Surrogate-model predictions

Crystal	Symmetry	Case	Functional	Result
tetragonal ZrO2	-	interstitially diffusing Cr in the +2 charge state	ML-predicted r2SCAN	rate-limiting migration barrier 2.26 eV
orthorhombic NiSi	-	Sc_Ni with a neighbouring V_Ni	ML-predicted r2SCAN	rate-limiting migration barrier 2.34 eV
orthorhombic YF3	-	F-site Se with an adjacent F vacancy in charge state 0	estimated r2SCAN	migration barrier 1.43 eV
Pt	-	Sn substituting Pt and migrating via a Pt vacancy, fcc	surrogate r2SCAN	migration barrier 1.51 eV
ZrSiO4	-	+2 state of mobile interstitial Fe, zircon-type	ML-predicted r2SCAN	migration barrier 0.45 eV
AlN	-	Pt on interstitial sites, q = +2, wurtzite	surrogate r2SCAN	migration barrier 1.65 eV
SiC	-	Ba_C + V_C complex, q = +2, 4H	ML-predicted r2SCAN	migration energy 5.17 eV
SnO	-	As_O–V_O complex in the -1 charge state, tetragonal	estimated r2SCAN	migration barrier 2.17 eV
Ni	-	Li_Ni-V_Ni pair, fcc	ML-estimated r2SCAN	energy barrier for diffusion (excluding formation) 1.1 eV
Si2N2O	Cmc21	diffusing Ga interstitials with charge -1, orthorhombic	ML-predicted HSE06	kinetic barrier to long-range diffusion 0.85 eV
Hf0.5Zr0.5O2 in hafnia's polar orthorhombic form, with Hf and Zr in alternate (001) planes	-	Bi interstitial [+5]	ML-predicted r2SCAN	long-range migration barrier 2.45 eV
zinc-blende GaP	-	Au_i with charge +1	ML-estimated HSE06	activation energy for migration 0.5 eV
rock-salt MgO	-	Ge interstitial with charge +4	ML-estimated r2SCAN	migration barrier 2.68 eV
Au	-	Ga_Au-V_Au pair, fcc	ML-r2SCAN	kinetic barrier to long-range diffusion 0.43 eV
SiGe	-	0 state of Re in interstitial configuration, ordered zinc-blende	ML-predicted HSE06	migration barrier 1.49 eV
Ga2O3	C2/m	interstitial bismuth diffusion, β-phase, charge +1	estimated r2SCAN	migration barrier 0.79 eV